These calculated values have been blurred a little, so none is exact.

Our approximate HSE06 estimate of the metastable (3+/2+) charge transition level above the VBM for the Mg-C pair (Mg_Hf–C_O) in m-hafnia is 1.3 eV.
The approximate HSE06 result for the metastable (1-/2-) charge transition level above the VBM of the Si-Ca pair (Si_Al–Ca_Al) in alpha-aluminum oxide (R-3c) is about 6.44 eV.
As for the Ba-Ba pair (Ba_Hf–Ba_Hf) in baddeleyite-type hafnia, the metastable acceptor ionization energy (0/1-) with approximate r²SCAN comes out at 1.81 eV.
The metastable (1-/2-) charge transition level above the VBM for the N-F pair (N_O–F_O) in C-type yttria, according to approximate PBE0, is 5.71 eV.
In approximate r²SCAN, the metastable (1-/2-) charge transition level above the VBM associated with a vacancy of Cd next to a vacancy of Cd in zinc-blende CdTe (F-43m) (remark: v_Cd–v_Cd can rearrange into a lower defect) is about -0.09 eV.
Checked the approximate HSE06 metastable (4+/3+) charge transition level above the VBM for the N-C pair (N_O–C_O) in baddeleyite (zirconium dioxide) (remark: a level of C_O–N_O may be missing) and got about 2.07 eV.
In the approximate HSE06 description of Ca on Y's site next to N on O's site in cubic Y2O3 (Ia-3), the metastable (1+/0) charge transition level above the VBM is 2.4 eV.
The approximate r²SCAN metastable (1+/0) charge transition level above the VBM for the O-Hf pair (O_i–Hf_Y) in cubic yttria (Ia-3) is about 1.90 eV.
Checked the approximate r²SCAN metastable acceptor ionization energy (0/1-) for Li at an interstitial site in α-quartz silicon dioxide (P3221) (remark: the host may rearrange around Li_i(-1)) and got 5.05 eV.
The entry for Y on Hf's site next to interstitial H in HfSiO4 (I41/amd) records the approximate r²SCAN metastable acceptor ionization energy (0/1-) as 5.7 eV.
